amorphous Hf48Ge43Co9 oxide / ML-r2SCAN (remark: a learned potential made the glass) / dielectric constant κ (static) 12.9
amorphous Si45Ta38Y17 oxynitride with 30% N / ML-r2SCAN (remark: a learned potential made the glass) / per-atom formation energy -2.44 eV per atom
Sb(0001) on VC(110) (rock salt structure) / ML-r²SCAN+rVV10 (remark: this method failed a lab check) / ideal work of separation 1.72 J/m2
Ca0.5Pb0.5Zr0.25Ti0.75O3–SrHfO3 heterointerface on Ba0.5Sr0.5Zr0.5Ti0.5O3(001) / an ML model of a dielectric-dependent hybrid + SOC (remark: this method failed a lab check) / VBO (Ca0.5Pb0.5Zr0.25Ti0.75O3 relative to SrHfO3) 1.65 eV
Be2GeSiAs4 (space group I-4) / ML-r2SCAN / CBM effective mass 0.33 m₀
Mn2Pt3Al (space group Cmmm) / ML-r2SCAN / plasma energy ħω_p 3.48 eV
BaAm2Si2S8 (space group Cc), (13-3) surface, from the bulk band edges / ML-HSE06 / IP 6.37 eV
a-S66Ge18Si12Sn4 / ML-r2SCAN (remark: a learned potential made the glass) / dielectric constant κ (static) 6.61
Ba3SrSi8O8N8 (space group P1) / ML-r²SCAN+U / estimated band gap E_g 4.35 eV
Al0.875In0.125N–Mg0.3125Cd0.1875Zn0.5O heterointerface on HgO(10−10) / ML-HSE06 + SOC (remark: this method failed a lab check) / CBO (Mg0.3125Cd0.1875Zn0.5O relative to In0.125Al0.875N) -0.81 eV
a-W0.73B0.15Al0.12O1.49N0.74 / ML-r²SCAN+rVV10 (remark: a learned potential made the glass) / energy of formation ΔE_f -1.82 eV per atom
Ir(001) on RhSi(110) / ML-r²SCAN+rVV10 (remark: this method failed a lab check) / ideal work of separation 4.49 J/m2
IrSi on ZnO(0001) / ML-r²SCAN with HSE06 band edges (remark: this method failed a lab check) / n-type SBH -0.50 eV
KBaCN2 (space group P-4b2) / ML-r2SCAN (remark: without LO-TO splitting) / highest optical phonon frequency at Γ 2111 cm⁻¹
Ag2SeO3 (space group P21/c), H_O center / ML-HSE06 (remark: further charges may be stable) / (+1/0) level relative to the valence band maximum 1.78 eV
tetragonal Y2Ge2O7(001) on a cubic BaTe(100) substrate / ML-r²SCAN+rVV10 with HSE06 band edges / VBO (Y2Ge2O7 relative to BaTe) -3.57 eV
cubic YP(100)/tetragonal GeO2(100) interface / ML-r²SCAN+rVV10 with HSE06 band edges (remark: this method failed a lab check) / n-type SBH -0.05 eV
Ca4LaMg19 (space group P1), (111) facet / an ML model of the study of adsorption in HSE06+D4 (starting from r²SCAN's structures) / E_ads(H) from HSE06+D4 -0.72 eV
NbN(100)/monolayer HfSe2 contact / ML-r²SCAN+rVV10 with HSE06 band edges (remark: this method failed a lab check) / n-type SBH 0.15 eV
two-layer La2SbI2 / ML-r²SCAN+rVV10 (remark: this method failed a lab check) / W_sep 0.204 J/m2
ZrNbZn2 (space group R-3m), (11-23) surface / ML-BEEF-vdW, on RPBE's structures / E_ads(H) from BEEF-vdW -0.88 eV
BaZn2(AsO4)2 (space group P21/c), at a temperature of 300 K / ML-r2SCAN / phonon thermal conductivity of the isotopically pure crystal 1.10 W/(m·K)
Cd3MnO4 (space group Pm-3m), migration of the oxygen vacancy, ion charge: -2, path: the easiest / ML-r²SCAN on a learned potential's paths / E_mig 1.16 eV
Al2ZrO5 (space group Cmcm) / ML-r2SCAN / bulk modulus B_0 188 GPa
WOCl4 (space group I4), O on Cl's site / ML-r²SCAN+rVV10 with HSE06 band edges (remark: further charges may be stable) / (0/-1) level relative to the valence band maximum 1.59 eV
I-42d CuAlSe2(103) on Pnma Sr2Sn(100) / ML-r²SCAN+rVV10 with HSE06 band edges / VBO (CuAlSe2 relative to Sr2Sn) -1.30 eV
Hf3Zr3Al2Pd4 (space group R3m) / ML-r2SCAN / estimated band gap E_g 0.00 eV
LaInO3–SrTi0.25Zr0.75O3 heterointerface on Ca0.5Pb0.5HfO3(001) / an ML model of a dielectric-dependent hybrid + SOC (remark: this method failed a lab check) / CBO (SrZr0.75Ti0.25O3 relative to LaInO3) -0.68 eV
In0.9375Ga0.0625As0.9375P0.0625–Ga0.9375Al0.0625Sb heterointerface on In0.55Ga0.45As(001) / ML-HSE06 + SOC (remark: this method failed a lab check) / VBO (In0.9375Ga0.0625As0.9375P0.0625 relative to Al0.0625Ga0.9375Sb) -0.71 eV
amorphous Si73B12P9Li6 oxide / ML-r²SCAN+rVV10 (remark: a learned potential made the glass) / mass per unit volume 2.21 g/cc
Cd4Se3S (space group P-4m2), (110) surface / ML-r2SCAN / surface energy per unit area 0.38 J/m2
SrAuZn2O (space group I4mm) / ML-r2SCAN / estimated band gap E_g 0.00 eV